SrY$_{2}$Se$_{4}$ (P2/c), neutral yttrium vacancy (VY), Y-rich conditions by ML-r²SCAN+rVV10 -> formation energy 8.68 eV
ZrMn6Al6 (Immm), (001) surface by ML-r²SCAN -> work function 4.23 eV
interface of MgS$_{1-x}$Se$_{x}$ (x = 0.5625) with ZnSe$_{1-x}$Te$_{x}$ (x = 0.3125), (110) orientation, at the in-plane lattice constant of In$_{0.3125}$Ga$_{0.6875}$As by ML-HSE06 + SOC (remark: this method failed a lab check) -> hole barrier from the first layer into the second -1.56 eV
K2TlVSe4 (I-42m) by ML-G0W0 with spin-orbit coupling -> predicted band gap 2.40 eV
GeSiAsP (P3m1) by ML-r²SCAN+rVV10 -> electron effective mass 0.35 m_e
Ba$_{2}$HfSe$_{2}$S$_{2}$ (Pna2$_{1}$) by ML-r²SCAN -> static dielectric constant 18.3
Li3AlFeAs6 (No. 3) by ML-r²SCAN -> electron effective mass 1.09 m_e
Sr$_{2}$Sc$_{2}$Si$_{2}$O (I4/mmm) by ML-r²SCAN (remark: without LO-TO splitting) -> highest zone-center phonon 405 cm-1
(110) Mg$_{4}$PdPb surface (P4/nbm) by an ML model of the study of adsorption in HSE06+D4 (starting from r²SCAN's structures) -> adsorption energy of OH by HSE06+D4 -1.76 eV
Pt(100)/monolayer InSe by ML-r²SCAN+rVV10 with HSE06 band edges (remark: this method failed a lab check) -> electron barrier 0.64 eV
Ba$_{3}$Al$_{2}$SnO$_{8}$ (P-3m1) by ML-r²SCAN -> bulk modulus 112 GPa
ordered GeTe$_{0.875}$Se$_{0.125}$ (R3m), bismuth dopant on a germanium site (BiGe) by ML-r²SCAN+rVV10 with HSE06 band edges (remark: further charges may be stable) -> transition level above valence band (+1/0) 0.57 eV
Hf6GeBi2 (P-62m), neutral Bi vacancy, Bi-rich by ML-r²SCAN -> formation energy 3.38 eV
(120) Li$_{2}$Sn$_{2}$O$_{5}$ surface (P2/c) by ML-r²SCAN -> ionization potential 6.44 eV
glassy Ge$_{17}$Sb$_{4}$Te$_{65}$Se$_{14}$ by an ML model of a learned potential -> density 5.26 g/cm³
Ho$_{2}$U$_{2}$Al$_{6}$NiPt$_{6}$ (P31m) by ML-GGA-PBEsol -> resistivity at 300 K 66 μΩ cm
crystalline Ti on amorphous SiO$_{2}$ by ML-r²SCAN (remark: a learned potential made the glass) -> unrelaxed work of separation 3.62 J/m²
PtP$_{2}$(110) on BaSnO$_{3}$(110) by ML-r²SCAN+rVV10 with HSE06 band edges -> valence offset (film less substrate) 2.21 eV
MgRh$_{2}$Si (Fm-3m), Si–Rh antisite pair, charge: 0 by ML-r²SCAN -> energy to exchange two nearby atoms 3.04 eV
Al$_{2}$ZnBi$_{6}$Te$_{6}$S$_{7}$ (P-1), neutral aluminum vacancy (VAl), Al-rich conditions by ML-r²SCAN+rVV10 -> formation energy 3.95 eV
crystalline Mo$_{3}$Ru on amorphous HfO$_{2}$ by ML-r²SCAN (remark: a learned potential made the glass; this method failed a lab check) -> effective work function 4.09 eV
(100) lanthanum phosphide surface (Fm-3m) by ML-r²SCAN -> ionization potential 3.90 eV
(110) La$_{3}$BiO$_{2}$ surface (C2/m) by ML-r²SCAN+rVV10 -> work function 2.75 eV
Tm6US12 (R-3), Zr on Tm's site by ML-HSE (remark: further charges may be stable; 4f levels left out) -> transition level above valence band (+1/0) 1.34 eV